Surrogate-model predictions

| Compound | Symmetry | Case | Method | Remark | Result |
|---|---|---|---|---|---|
| ferroelectric orthorhombic HfO2 | - | extra, interstitial H atom paired with an extra, interstitial N atom | estimated HSE06 | shallow levels aren't counted | 0/-2 level relative to the VBM 4.28 eV |
| wurtzite AlN | P63mc | Na_i defect in the first coordination shell of Ge substituting for Al | estimated HSE06 | shallow levels aren't counted | transition level for 0/-1 relative to the VBM 5.42 eV |
| bixbyite Y2O3 | - | single Mg atom replacing Y with the Si_Y substitutional defect as its nearest neighbour | ML-HSE06 | shallow levels aren't counted | energy of the 0/-2 transition above the valence band top 4.91 eV |
| HfZrO4 | Pc | nearest-neighbor pair of interstitial cobalt and tungsten replacing a hafnium atom, an ordered alloy | ML-estimated HSE06 | shallow levels aren't counted | energy of the -1/-2 transition above the valence band top 4.79 eV |
| InGaZnO4 | P2/m | Mg on In's site next to Sr on In's site, an ordered alloy | ML-predicted HSE06 | shallow levels aren't counted | ε(0/-1) − E_V 0.68 eV |
| tetragonal SrTiO3 | - | substitutional W on the Ti sublattice paired with a vacancy on the Sr site | estimated HSE06 | shallow levels aren't counted | ε(0/-1) referenced to the valence band edge 3.09 eV |
| β-Ga2O3 | - | one Li atom in an interstitial position immediately neighbouring substitutional Cu on the Ga site | ML-predicted HSE06 | shallow levels aren't counted | location of ε(+2/+1) above the valence band edge 0.23 eV |
| rutile SnO2 | - | nearest-neighbor pair of F in place of one O atom and Ca in place of one Sn atom | ML-predicted HSE06 | shallow levels aren't counted | ε(0/-1) − E_V 0.91 eV |
| α-quartz SiO2 | - | Se on O's site next to interstitial F | estimated HSE06 | shallow levels aren't counted | transition level above valence band (0/-1) 3.44 eV |
| silicon | - | Cr at an interstitial site in the first coordination shell of N substituting for Si | ML-HSE06 | shallow levels aren't counted | +1/0 ionization level above the VBM 0.23 eV |
| monoclinic ZrO2 | P21/c | O_i defect paired with one Lu atom in place of a host Zr atom at nearest-neighbour distance | estimated HSE06 | shallow levels aren't counted | +2/+1 level relative to the VBM 0.43 eV |
| bixbyite In2O3 | Ia-3 | Mo on the In sublattice and substitutional Be on the In site side by side | ML-HSE06 | shallow levels aren't counted | E(+2/+1) − E_VBM 2.06 eV |
| bulk 2H-WSe2 | - | complex of sulfur at a selenium site and a chlorine atom at an interstitial site | ML-HSE06 | shallow levels aren't counted | E(+1/0) − E_VBM 1.09 eV |
| zinc-blende GaP | - | Ga_P-Sr_Ga pair | ML-estimated HSE06 | shallow levels aren't counted | location of ε(-2/-3) above the valence band edge 1.94 eV |
| fluorite CaF2 | - | nearest-neighbour configuration of substitutional Y on the Ca site and an extra Ni atom between lattice sites | ML-predicted HSE06 | shallow levels aren't counted | (0/-1) level measured from the valence band maximum 9.08 eV |
| beta-SiC | - | pair made of antisite carbon on the silicon sublattice and substitutional vanadium on the carbon site | ML-HSE | shallow levels aren't counted | (+/0) donor level above the valence band 1.5 eV |
| sinoite (Si2N2O) | - | Cd substituting for Si beside C substituting for N | surrogate HSE06 | shallow levels aren't counted | ε(-2/-3) referenced to the valence band edge 4.42 eV |
| α-Al2O3 | - | nearest-neighbor pair of Si replacing an Al atom and Ba on the Al site | ML-predicted HSE06 | shallow levels aren't counted | location of ε(+3/+2) above the valence band edge 0.02 eV |
| wurtzite GaN | - | Cl_N-H_i pair | ML-predicted HSE06 | shallow levels aren't counted | transition level above valence band (+3/+1) 1.59 eV |
| cubic BN | - | Be atom at an interstitial site beside Si replacing a B atom | ML-estimated HSE06 | shallow levels aren't counted | E(+3/+1) − E_VBM 2.92 eV |
| cubic diamond (C) | - | S on C's site next to interstitial Na | ML-predicted HSE06 | shallow levels aren't counted | +1/0 level relative to the VBM 3.59 eV |
| rutile GeO2 | P42/mnm | S occupying one O site directly beside one N atom in place of a host O atom | ML-predicted HSE06 | shallow levels aren't counted | +4/+3 ionization level above the VBM 0.28 eV |